ThCe3N2 in Amm2 | ML-DFT-r2SCAN | resistivity times mean free path along worst axis: 29.5 ×10⁻¹⁶ Ω m²